Properties predicted by machine learning for materials that may not exist:

- interface between WNi4 and Si (001): ML-r2SCAN with HSE06 band edges (remark: this method failed a lab check) electron barrier 0.5 eV
- Ag3 Ca2 Rh1 [Pmm2, No. 25]: ML-r2SCAN meta-GGA predicted band gap 0.0 eV